Surrogate-model predictions

ML-estimated r2SCAN+rVV10 run on antiperovskite Na3OCl (100) with an anti-Ruddlesden–Popper Ca4Bi2O (001) overlayer finished: work of separation = 0.88 J/m²
ML-estimated r2SCAN+rVV10 run on cubic LaZn (100) with a trigonal Sb2Te (0001) overlayer finished: work of separation = 2.06 J/m²
ML-estimated r2SCAN+rVV10 run on half-Heusler TaRuSb (110) with a hexagonal Y5Ge3 (10-10) overlayer (remark: this method failed a lab check: work of separation) finished: work of separation = 2.78 J/m²
ML-estimated r2SCAN+rVV10 run on antifluorite K2Te (110) with an orthorhombic RbO (001) overlayer finished: work of separation = 0.23 J/m²
ML-estimated r2SCAN+rVV10 run on hexagonal MoSe2 (0001) with a fcc Pd (100) overlayer (remark: this method failed a lab check: work of separation) finished: work of separation = 1.51 J/m²
ML-estimated r2SCAN+rVV10 run on hexagonal Sc5Ge3 (0001) with a trigonal NiTe2 (0001) overlayer finished: work of separation = 2.21 J/m²
ML-estimated r2SCAN+rVV10 run on α-Mg3Sb2 (0001) with a cubic NiAl (110) overlayer (remark: this method failed a lab check: work of separation) finished: work of separation = 1.33 J/m²
ML-estimated r2SCAN+rVV10 run on tetragonal AgAlS2 (101) with a hexagonal La (0001) overlayer (remark: this method failed a lab check: work of separation) finished: work of separation = 2 J/m²
ML-estimated r2SCAN+rVV10 run on body-centered tetragonal In (110) with an orthorhombic CaTi2O4 (021) overlayer finished: work of separation = 2.07 J/m²
ML-estimated r2SCAN+rVV10 run on AuCu3-type TmIn3 (110) with a cubic DyH2 (110) overlayer finished: work of separation = 1.51 J/m²
ML-estimated r2SCAN+rVV10 run on cubic LaRh2 (111) with a tetragonal YSi2 (001) overlayer finished: work of separation = 3.31 J/m²
ML-estimated r2SCAN+rVV10 run on hexagonal Ru (0001) with a rock-salt InTe (100) overlayer finished: work of separation = 2.1 J/m²
ML-estimated r2SCAN+rVV10 run on rhombohedral YOF (0001) with a tetragonal WSi2 (001) overlayer (remark: this method failed a lab check: work of separation) finished: work of separation = 0.51 J/m²
ML-estimated r2SCAN+rVV10 run on Ba (110) on top of YAlO3 (010) (remark: this method failed a lab check: a work of adhesion's change between two substrates) finished: work of separation = 2.26 J/m²
ML-estimated r2SCAN+rVV10 run on Pm-3m LaZn(110) on Fd-3m LaRh2(100) finished: work of separation = 2.77 J/m²
ML-estimated r2SCAN+rVV10 run on tetragonal AlInAs2 (100) [zincblende (110)] with a hexagonal Ti2AlC (0001) overlayer (remark: this method failed a lab check: work of separation) finished: work of separation = 2.81 J/m²
ML-estimated r2SCAN+rVV10 run on hexagonal TaB2 (0001) with a cementite-type Cr3C (010) overlayer finished: work of separation = 6.13 J/m²
ML-estimated r2SCAN+rVV10 run on trirutile Bi2MgO6 (100) with a L12 Ni3Si (100) overlayer (remark: this method failed a lab check: work of separation) finished: work of separation = 4.03 J/m²
ML-estimated r2SCAN+rVV10 run on cubic Ca3BiN (100) with an orthorhombic Ag2BaSnS4 (001) overlayer finished: work of separation = 1.15 J/m²
ML-estimated r2SCAN+rVV10 run on Pm-3n W(100) on P63/mmc Zn(0001) finished: work of separation = 3.47 J/m²
ML-estimated r2SCAN+rVV10 run on P4/nmm PbClF(001) on Pnnm OsP2(101) finished: work of separation = 0.78 J/m²
ML-estimated r2SCAN+rVV10 run on orthorhombic Y4C5 (100) with a WC-type ZrTe (10-10) overlayer finished: work of separation = 1.2 J/m²
ML-estimated r2SCAN+rVV10 run on cubic SrF2 (111) with an AlB2-type YSi2 (11-20) overlayer (remark: this method failed a lab check: work of separation) finished: work of separation = 0.81 J/m²
ML-estimated r2SCAN+rVV10 run on tetragonal TiAl3 (001) with a cubic ScAl3 (100) overlayer finished: work of separation = 3.03 J/m²
ML-estimated r2SCAN+rVV10 run on Ce (111) on top of TaN-terminated tungsten carbide-structured TaN (10−11) (remark: this method has passed no lab check, and failed one on pairs that react) finished: work of separation = 3.5 J/m²
ML-estimated r2SCAN+rVV10 run on rhombohedral GeSb2Te4 (0001) with a tetragonal Sn (110) overlayer (remark: this method failed a lab check: work of separation) finished: work of separation = 0.42 J/m²
ML-estimated r2SCAN+rVV10 run on monoclinic LaTaO4 (001) with a hexagonal Hf5Ge3 (10-10) overlayer (remark: this method failed a lab check: work of separation) finished: work of separation = 2 J/m²
ML-estimated r2SCAN+rVV10 run on PbFCl-type NdOCl (001) with a ferroelectric orthorhombic ZrO2 (110) overlayer finished: work of separation = 0.86 J/m²
ML-estimated r2SCAN+rVV10 run on F-43m GaAs(100) on Pm-3m BaSnO3(100) finished: work of separation = 1.49 J/m²
ML-estimated r2SCAN+rVV10 run on cubic Ca (110) with a fcc Rh (100) overlayer finished: work of separation = 3.27 J/m²
ML-estimated r2SCAN+rVV10 run on tetragonal V8N (110) with a cubic CoAl (110) overlayer finished: work of separation = 4.09 J/m²
ML-estimated r2SCAN+rVV10 run on trigonal MgI2 (0001) with a tetragonal BiOF (001) overlayer finished: work of separation = 0.25 J/m²